{"compound": "rhombohedral La5Y3Ti2Al4Zn6", "space_group": "#160", "method": "ML-DFT-r2SCAN", "bulk modulus [GPa]": 61}
{"compound": "La2Si2O7", "space_group": "Fd-3m", "method": "ML-r²SCAN+rVV10", "bulk modulus [GPa]": 218}
{"compound": "tetragonal Ba2MgPt3Ga4", "space_group": "#115", "method": "ML-DFT-r2SCAN", "bulk modulus [GPa]": 76}
{"compound": "monoclinic CuNi6IrO16", "space_group": "#14", "method": "ML-r²SCAN+U", "bulk modulus [GPa]": 167}
{"compound": "triclinic Sc3GaO4F4", "space_group": "#1", "method": "ML-r²SCAN+U", "bulk modulus [GPa]": 148}
{"compound": "trigonal SrYPt2Ga2", "space_group": "#164", "method": "ML-DFT-r2SCAN", "bulk modulus [GPa]": 82}
{"compound": "tetragonal Ni5Ir4Ga4", "space_group": "#87", "method": "ML-DFT-r2SCAN", "bulk modulus [GPa]": 227}
{"compound": "monoclinic Ca5MgZn4O10", "space_group": "#12", "method": "ML-r²SCAN+rVV10", "bulk modulus [GPa]": 137}